Estimates, from a fitted model

# ML-estimated Debye θ [K]; ML-estimated thermal conductivity [W/(m K)]; ML-estimated highest Γ-point phonon frequency [cm⁻¹]; ML-estimated atomic volume [Å³]
Cu<sub>4</sub>YbGe<sub>8</sub> 289, 16.3, 267, 16.85
AlMn<sub>3</sub>Hf<sub>5</sub>Ge<sub>3</sub> 328, 5.3, 342, 16.81
C<sub>8</sub>H<sub>8</sub>N<sub>2</sub>Na<sub>2</sub>Sn<sub>14</sub>Te 199, 1.86, 2036, 18.93
BaSi<sub>2</sub>As<sub>2</sub> 305, 3.10, 451, 25.3
PdNbBe<sub>4</sub> 577, 33.1, 708, 10.66
Ba0.9Yb0.1Pb3 128, 11.7, 126, 32.5
Ti<sub>0.1</sub>Nb<sub>0.9</sub>FeSb 382, 9.6, 294, 17.30
In<sub>4</sub>AuCa 193, 32.9, 174, 24.0
Mo<sub>0.92</sub>Zr<sub>0.08</sub>B<sub>2</sub> 786, 54, 877, 8.77
Cu<sub>2</sub>Si<sub>2</sub>B 447, 37.4, 697, 12.71
Ga3IrLa 243, 13.3, 237, 19.35
Fd-3m NbCo1.5Ni0.5 441, 16.6, 362, 12.87
Rb3NbZn2O6 290, 1.11, 765, 17.05
Pb<sub>2</sub>Mn<sub>3</sub>Gd<sub>2</sub>Na<sub>2</sub>S<sub>12</sub> 237, 0.84, 386, 21.8
Rh<sub>5</sub>Ni<sub>2</sub>B<sub>2</sub>Sn 344, 15.0, 564, 12.19
Pd<sub>2</sub>BaP<sub>2</sub> 263, 20.7, 320, 20.1
Sn<sub>2</sub>Sr<sub>2</sub>Sb<sub>2</sub>OF<sub>2</sub> 204, 2.23, 431, 23.6
As<sub>2</sub>GeRb<sub>2</sub> 163, 1.19, 303, 33.3
TbSb<sub>3</sub>O<sub>9</sub> 465, 5.2, 846, 12.39
AuTaEu 182, 10.0, 163, 22.9
I4/mmm CsNi2S2 201, 3.74, 367, 21.4
Ca<sub>2</sub>Mg 292, 66, 216, 35.4
cubic MnMgZr (Im-3m) 321, 5.9, 304, 19.18
TiTa<sub>3</sub> 225, 18.9, 221, 17.92